Surrogate-model predictions

{"formula": "baddeleyite-type HfO2", "case": "Na_i defect as a nearest neighbour of Si at a site normally held by Hf", "xc": "estimated HSE06", "reaction energy gain for Si_Hf(-2) + Na_i(+1) → Si_Hf–Na_i(-1) [eV]": 1.35}